# ML estimates for known or invented materials (not first-principles results)

AsPSeS2 (No. 166) was studied in ML-r2SCAN+rVV10, where its E_ZPE equals 36.2 meV/atom.